Values estimated by a neural network for known or invented materials:

| formula | space group | theory | estimated band gap [eV] |
|---|---|---|---|
| NaO3 | Imm2, No. 44 | ML-GW (G0W0 from HSE06) | 6.02 |